Machine-learning estimates, not calculations

[estimated r²SCAN+rVV10] RbAlF4(100) [P4/mbm] with a SiC(111)B [F-43m] overlayer: W_sep = 0.95 J/m^2
[estimated r²SCAN+rVV10] C2/m Nb6C5(021) on Fm-3m Al(110): W_sep = 2.93 J/m^2
[estimated r²SCAN+rVV10] MnAs(10-10) [P6_3/mmc] with a PtGe(001) [Pnma] overlayer: W_sep = 2.12 J/m^2
[estimated r²SCAN+rVV10] LaLuO3(100) [Pnma] with a LaScO3(001) [Pnma] overlayer: W_sep = 2.69 J/m^2